Machine-learning estimates, not calculations

{"compound": "4H-SiC", "system": "In_C-Li_i complex", "method": "ML-predicted HSE06", "remark": "shallow levels aren't counted", "location of ε(+2/+1) above the valence band edge [eV]": 0.58}
{"compound": "monoclinic HfO2", "system": "nearest-neighbour configuration of the Si-on-Hf substitution and Be at an interstitial site", "method": "ML-predicted HSE06", "energy released by the reaction Si_Hf(-1) + Be_i(0) → Si_Hf–Be_i(-1) [eV]": 1.63}